Properties predicted by machine learning for known or invented materials (not simulated directly)

Crystal & Symmetry & Case & Theory & Direction-averaged surface stress (tensile positive) [N/m] \\
\hline
BWC & Cmc21 & (100) surface & ML-r2SCAN & 1.16 \\